# Surrogate-model predictions for known or invented materials (not first-principles results)

When K2SnSe3 (space group C2/m) is calculated with ML-r2SCAN+rVV10, the volume is 32.8 Å³ per atom.
When Ni2Pt15Si3 (space group R-3m) is calculated with ML-r2SCAN meta-GGA, the volume is 14.8 Å³ per atom.
We ran ML-r2SCAN+rVV10 on MgSb2Cl8F4 (space group Cmm2) and found that its volume is 23.4 Å³ per atom.
We ran ML-r2SCAN meta-GGA on Bi3AsO3 (space group R3m) and found that its volume is 20.5 Å³ per atom.
When Fe2Rh2Ga (space group R-3m) is calculated with ML-r2SCAN meta-GGA, the volume is 13.2 Å³ per atom.
When Ca12Ge2As2C3N (space group Pnma) is calculated with ML-r2SCAN meta-GGA, the volume is 22.9 Å³ per atom.
We ran ML-r2SCAN meta-GGA on Mg(BCl4)2 (space group P4_2nm) and found that its volume is 25.7 Å³ per atom.
We ran ML-r2SCAN meta-GGA on CaTiPd4Be3Al3 (space group C2) and found that its volume is 15.1 Å³ per atom.